# Predictions of a model fitted to DFT for known or invented materials (not simulated directly)

## interface of Al₀.₈₁₂₅Ga₀.₁₈₇₅As₀.₆₂₅Sb₀.₃₇₅ with GaP on InP(001)
ML-HSE06 with spin–orbit coupling results
remark: this method failed a lab check
VBO (Al₀.₈₁₂₅Ga₀.₁₈₇₅As₀.₆₂₅Sb₀.₃₇₅ − GaP): 0.03 eV

## BiLi₆RbO₆ [No. 3]
ML-r²SCAN results
electron effective mass: 0.68 m_0

## Be(0001) on Li3PO4(110) (lithiophosphate structure)
ML-r²SCAN+rVV10 with HSE06 band edges results
n-type Schottky barrier height: 5.24 eV

## germanium monoarsenide [No. 148], C incorporated on the As sublattice (C_As)
ML-r²SCAN with HSE06 band edges results
remark: further charges may be stable
(0/1−) CTL above the VBM: 0.14 eV